Compound; Space group; Method; Hole polaron binding energy [meV]
CdCl2; Pnma; ML-r²SCAN+rVV10 and r²SCAN; 151
RbSc4Ag3Te6Se2; C2/m, monoclinic; ML-r²SCAN; 19.2
Na2PtP2O7; Imma, orthorhombic; ML-r²SCAN; 245
ScSiTe3; P-31m, trigonal; ML-r²SCAN+rVV10 and r²SCAN; 13.1